ML-r²SCAN+U gives Na6MnF8 (space group Fm-3m) an estimated band gap of 3.78 eV.

ML-DFT-r2SCAN gives Cu16MnFe7Sn8Te32 (space group I-42m) an estimated band gap of 0.13 eV.